Machine-learning estimates, not calculations

[surrogate r²SCAN+rVV10] monoclinic cobalt monogermanide (110) grown on hexagonal magnesium(0001): interface separation energy = 2.1 J/m2
[surrogate r²SCAN+rVV10] cubic SmRh(111) grown on rhombohedral PtCoO2(0001): interface separation energy = 5.1 J/m2
[surrogate r²SCAN+rVV10] trigonal lanthanum oxide (01-11) grown on hexagonal SrIn2P2(0001): interface separation energy = 1.3 J/m2
[surrogate r²SCAN+rVV10] orthorhombic Ru5Si3(110) grown on hexagonal NbAu2(10-10): interface separation energy = 5 J/m2